Estimated by a model fitted to DFT

| crystal | symmetry | case | theory | remark | result |
|---|---|---|---|---|---|
| α-quartz SiO2 | - | complex formed by a substitutional phosphorus impurity at the silicon site and a substitutional calcium impurity at the silicon site | surrogate HSE | shallow levels aren't counted | (+/2+) thermodynamic transition level below the conduction band edge 7.27 eV |
| CaF2 | Fm-3m | C on F's site next to Se on F's site | estimated HSE | - | complex binding energy (energy cost of separating the pair) for C_F^2+ + Se_F^0 -> (C_F-Se_F)^2+ 4.33 eV |
| alpha-Al2O3 | - | complex formed by a substitutional iodine impurity at the oxygen site and a substitutional hafnium impurity at the aluminum site | surrogate HSE | - | complex binding energy (energy cost of separating the pair) for Hf_Al^+ + I_O^+ -> (Hf_Al-I_O)^2+ -0.17 eV |
| molybdenite (MoS2) | P63/mmc | complex formed by a substitutional tantalum impurity at the molybdenum site and a substitutional sodium impurity at the molybdenum site | estimated HSE | - | complex binding energy (energy cost of separating the pair) for Na_Mo^- + Ta_Mo^- + 2 h⁺ -> (Na_Mo-Ta_Mo)^0 0.36 eV |
| 3C-SiC | - | vacancy-mediated cadmium diffusion on the carbon sublattice, charge state +2 | ML-estimated r²SCAN | - | migration barrier 5.5 eV |
| AlN | - | complex formed by a substitutional lutetium impurity at the aluminum site and a substitutional lanthanum impurity at the aluminum site | surrogate HSE | - | complex binding energy (energy cost of separating the pair) for neutral pair from neutral constituents -0.02 eV |
| zinc-blende AlAs | F-43m | P on Al's site next to a vacancy of As | estimated HSE | - | complex binding energy (energy cost of separating the pair) for P_Al^+ + V_As^- -> (P_Al-V_As)^0 1.65 eV |
| rutile TiO2 | P42/mnm | complex formed by a substitutional silicon impurity at the titanium site and a substitutional arsenic impurity at the oxygen site | ML-HSE | - | complex binding energy (energy cost of separating the pair) for As_O^7+ + Si_Ti^0 -> (As_O-Si_Ti)^7+ 0.99 eV |
| Si | - | complex formed by the copper interstitial and the chlorine interstitial | ML-estimated HSE | shallow levels aren't counted | (+/2+) thermodynamic transition level below the conduction band edge 0.67 eV |
| Ga2O3 | C2/m | Br migration by the vacancy mechanism, β-phase, on O's site, paired with a vacancy of O, charge +3 | ML-r²SCAN | - | migration barrier 2.07 eV |
| cubic BAs | F-43m | interstitial B next to interstitial Co | ML-HSE | - | complex binding energy (energy cost of separating the pair) for neutral pair from neutral constituents 1.94 eV |
| ordered Hf0.5Zr0.5O2 | Pc | complex formed by a hafnium monovacancy and a substitutional magnesium impurity at the zirconium site, ordered alloy | ML-predicted HSE | - | complex binding energy (energy cost of separating the pair) for Mg_Zr^2- + V_Hf^2- -> (Mg_Zr-V_Hf)^4- -0.02 eV |
| HfO2 | Pca21 | complex formed by the manganese interstitial and a substitutional indium impurity at the hafnium site | ML-predicted HSE | shallow levels aren't counted | (2+/3+) thermodynamic transition level below the conduction band edge 4.35 eV |
| cubic diamond (C) | - | complex formed by the carbon self-interstitial and substitutional oxygen | surrogate HSE | - | complex binding energy (energy cost of separating the pair) for O_C^+ + C_i^0 -> (O_C-C_i)^+ 4.61 eV |
| GaN | - | vacancy-mediated sodium diffusion on the gallium sublattice, charge state -5 | ML-estimated r²SCAN | - | migration barrier 2.24 eV |
| monoclinic ZrO2 | P21/c | F on O's site next to W on Zr's site | ML-predicted HSE | shallow levels aren't counted | (2+/3+) thermodynamic transition level above the valence band edge 2.74 eV |